These calculated values have been blurred a little, so none is exact

[approximate HSE] ZnO, complex formed by a substitutional nitrogen impurity at the oxygen site and a substitutional nitrogen impurity at the oxygen site (remark: the host may rearrange around N_O–N_O(+3); the host may rearrange around N_O(+3)): E_bind for N_{O}× + N_{O}••• → (N_{O}-N_{O})••• (positive if bound) = 3.9 eV
[approximate HSE] sapphire (Al2O3), complex formed by a substitutional silicon impurity at the aluminum site and a substitutional zirconium impurity at the aluminum site: E_bind for Si_{Al}′ + Zr_{Al}′ → (Si_{Al}-Zr_{Al})′′ (positive if bound) = 1.73 eV
[approximate HSE] baddeleyite-type HfO2, complex formed by a substitutional silicon impurity at the hafnium site and nitrogen in an interstitial position (remark: N_i can rearrange into a lower defect): E_bind for Si_{Hf}× + N_{i}••• → (Si_{Hf}-N_{i})••• (positive if bound) = 2.53 eV
[approximate HSE] zinc-blende CdTe (space group F-43m), Ag on Cd's site next to Cl on Te's site: E_bind for Fermi energy at the valence band edge (positive if bound) = 0.67 eV